compound  space group  theory  remark  estimated band gap [eV]
ErCo4B4  P4_2/nmc  ML-HSE06 hybrid DFT  4f levels left out  0.0
GeSi3Se4  Pmn21  ML-HSE06+D3  -  1.2
Na3Au2Sn  P4/mbm  ML-HSE06 hybrid DFT  -  0.0
Ra2SiO4  P-3m1  ML-HSE06 hybrid DFT  -  4.8
Cs2AuAgTe2  Pccm  ML-GW (G0W0 from HSE06)  -  2.5
AgCd2AlSe4  I-42m  ML-HSE06 with spin-orbit coupling  -  1.8
Fr3In3Bi2  R-3m  ML-DD-r²SCANH with spin-orbit coupling  -  0.7
MnAl2SnN4  Pmn2_1  ML-HSE06 hybrid DFT  -  2.4
Mg8ZrSi7F48  R-3  ML-HSE06 hybrid DFT  -  8.8
TlZn(SO4)Cl  P2_1/c  ML-HSE06 hybrid DFT  -  5.8
Ag3NiNbO5  P2/c  ML-HSE06 hybrid DFT  -  2.5
SrMg5Sb4  P-3m1  ML-HSE06 hybrid DFT  -  1.0
Fr4NpO5  I4  an ML model of an optimally tuned hybrid with spin-orbit coupling  -  4.4
BaSn7(SCN)8F8  Cm  ML-HSE06+D3  -  3.6
AgBeInTe3  C222_1  ML-HSE06 hybrid DFT  -  1.7
K7SrGd2B15O30  R32  ML-HSE06 hybrid DFT  -  6.0
AgNiTc2O8  C2/m  ML-HSE06 hybrid DFT  -  0.0
Al4Fe6Ni3Pt8  P4/mnc  ML-HSE06 hybrid DFT  -  0.0
Ca3VSe6  R-3m  ML-HSE06+D3  -  0.0
Sr3Si4H2  C2/c  ML-HSE06 hybrid DFT  -  1.3
ordered MgTe0.25S0.75  R-3m  ML-HSE06 hybrid DFT  -  1.0
PdGe2  P2_1/c  ML-GW (G0W0 from r²SCAN)  -  0.3
Pb2OF5  C2/m  ML-GW (G0W0 from r²SCAN)  -  3.8
C3H5NO2SZn  P212121  ML-HSE06 hybrid DFT  -  5.4
C7H5FO3  P21/c  ML-HSE06 hybrid DFT  -  3.9
Ba2SeS  Pmmn  ML-DD-r²SCANH with spin-orbit coupling  -  3.6
Ca5PoTe4  I4/m  ML-HSE06 hybrid DFT  -  2.3
STaTe2  P63/mmc  ML-HSE06 hybrid DFT  -  0.0
RhOsPd4  Cmce  ML-HSE06 hybrid DFT  -  0.0
SiC2N6H12F6  C2/m  ML-HSE06 hybrid DFT  -  6.9
LiPb3SiSe4I3  P3m1  ML-HSE06 hybrid DFT  -  2.0
Rb3AcAs6Se12  P-3  ML-DD-r²SCANH with spin-orbit coupling  -  2.3